Estimates, from a fitted model

For each compound: ML-estimated Debye temperature θ_D [K]; ML-estimated coefficient of thermal conductivity [W/(m K)]; ML-estimated shear modulus [GPa]
Ni2PbV 194, 9.4, 35
Ta0.66Hf0.34 187, 18.5, 44
V3CdAgO9 325, 1.45, 25
Mo0.9Pd0.1 385, 25.9, 90
Nb0.2Ir0.8 402, 56, 210
PrY2.85La0.15S6 307, 1.40, 34
CoCs2Se2 [Ibam] 131, 0.85, 7.6
Pd2ZrSi 245, 9.1, 44